# Machine-learning estimates for known or invented materials (not calculations)

ML-r2SCAN predicts that a film of Au₅Sn on H-terminated diamond(001) has an interface energy of 0.53 J/m². ML-r2SCAN predicts that Ag6Se2F (C2/m) has an energy of formation of -0.30 eV per atom. an ML model of a dielectric-dependent hybrid + spin-orbit coupling predicts that the AgTaO₃/PbSnO₃ interface, (001) orientation, at the in-plane lattice constant of PbSnO₃ (remark: this method failed a lab check) has an electron barrier from the first layer into the second of -0.19 eV. ML-r2SCAN+rVV10 gives a neutral Br vacancy in rhombohedral RbInAl₂Br₈ (rubidium indium aluminum bromide) (R3̄, #148) (Br-rich regime) a defect formation energy of 3.16 eV. ML-r2SCAN+rVV10 gives tetragonal KCeTe₄ (potassium cerium telluride) (P4/nbm, #125) a hole mass of 2.31 m_e. ML-r2SCAN gives the (100) surface of MgCd2Se3 (Cmc21) an ionization potential of 6.41 eV. an ML model of a dielectric-dependent hybrid + spin-orbit coupling predicts that β-Al0.25Ga1.75O3/β-Ga2O3 on β-Ga2O3(001) (remark: this method failed a lab check) has a hole barrier from the first layer into the second of 0.00 eV. an ML model of a dielectric-dependent hybrid + spin-orbit coupling gives the KTa₀.₂₅Nb₀.₇₅O₃/KNbO₃ interface, (001) orientation, at the in-plane lattice constant of Sr₀.₅Pb₀.₅Zr₀.₂₅Hf₀.₇₅O₃ (remark: this method failed a lab check) a hole barrier from the first layer into the second of 0.00 eV. ML-r2SCAN predicts that trigonal CaZrTeO₆ (P3̄1c, #163) has a bulk modulus of 100 GPa. ML-r2SCAN+rVV10 predicts that zinc dissolved at low concentration in orthorhombic phosphorus (P) (Cmce, #64) has a heat of solution from its element of 0.55 eV. ML-r2SCAN+rVV10 predicts that KAg3ThSe4 (P-43m) has an estimated band gap of 1.22 eV. ML-r2SCAN with HSE06 band edges gives a substitutional vanadium impurity at the Ge site in orthorhombic Ag₂GeS₃ (Cmc2₁, #36) (growth conditions most conducive to defect formation) (remark: further charges may be stable) a formation energy with Fermi level in mid gap of 0.35 eV. ML-r2SCAN+rVV10 with HSE06 band edges gives hexagonal Zn(0001) on a rhombohedral LaAlO₃(0001) substrate, lattice match 3 (remark: this method failed a lab check) an electron barrier of 0.90 eV. ML-HSE06 + spin-orbit coupling predicts that the Al₀.₅₆₂₅Ga₀.₄₃₇₅Sb/Al₀.₉₃₇₅Ga₀.₀₆₂₅As₀.₂₅Sb₀.₇₅ interface, (001) orientation, at the in-plane lattice constant of AlAs₀.₂₅Sb₀.₇₅ (remark: this method failed a lab check) has a hole barrier from the first layer into the second of 0.36 eV. ML-HSE06 + spin-orbit coupling gives the Mg₀.₂₅Zn₀.₇₅O/Al₀.₈₇₅Ga₀.₁₂₅N interface, (0001) orientation, at the in-plane lattice constant of ZnO (remark: this method failed a lab check) an electron barrier from the first layer into the second of 1.09 eV. ML-r2SCAN+rVV10 predicts that trigonal TaVCl₆O₂ (P3̄m1, #164) (at 300 kelvin) has an isotopically pure lattice thermal conductivity of 1.59 W/(m K).